Estimates for ideal, clean interfaces

* cubic RuAl(110) on top of trigonal Co2AlSi2(0001): ML-estimated r2SCAN+rVV10 interfacial work of separation 3.87 J m-2
* orthorhombic Cr3C2(001) on top of TaN(10-11) [P-6m2]: ML-estimated r2SCAN+rVV10 interfacial work of separation 4.87 J m-2
* tetragonal Ta4N5(001) on top of ε-ZnO2H2(001): ML-estimated r2SCAN+rVV10 (remark: this method failed a lab check: work of separation) interfacial work of separation 1.78 J m-2
* P42/mnm TaO2(100) on P-3m1 Sb2Te(0001): ML-estimated r2SCAN+rVV10 interfacial work of separation 0.25 J m-2
* hexagonal Ru7B3(11-20) on top of rhombohedral LaAlO3(11-20): ML-estimated r2SCAN+rVV10 (remark: this method failed a lab check: work of separation) interfacial work of separation 1.73 J m-2
* δ-ZnCl2(010) on top of cubic BaSnO3(110): ML-estimated r2SCAN+rVV10 interfacial work of separation 1.18 J m-2
* C15 HfMo2(100) on top of tetragonal Ir3Si(001): ML-estimated r2SCAN+rVV10 interfacial work of separation 6.04 J m-2
* hexagonal CuS(0001) on top of rhombohedral YI3(0001): ML-estimated r2SCAN+rVV10 (remark: this method failed a lab check: work of separation) interfacial work of separation 0.32 J m-2